Estimated by a model fitted to DFT

calcium(001)–molybdenum disilicide-structured tungsten disilicide (001) interface
functional: estimated r2SCAN+rVV10
remark: this method has passed no lab check, and failed one on pairs that react
ideal work of separation: 2.63 J/m²

zirconium silicon sulfide (001) (P4/nmm)/HfIr3(100) (Pm-3m) interface
functional: estimated r2SCAN+rVV10
ideal work of separation: 2.49 J/m²

lead(111)–scheelite-structured calcium molybdate (001) interface
functional: estimated r2SCAN+rVV10
remark: this method failed a lab check: a work of adhesion's change between two substrates
ideal work of separation: 0.34 J/m²

thallium(0001) (P6_3/mmc)/yttrium orthovanadate (100) (I4_1/amd) interface
functional: estimated r2SCAN+rVV10
remark: this method failed a lab check: work of separation
ideal work of separation: 0.48 J/m²